P2Te2O9 (Cc), point defect F_O by ML-r2SCAN with HSE06 band edges (remark: further charges may be stable) → charge-state transition level (0/1+) referenced to the VBM 3.73 eV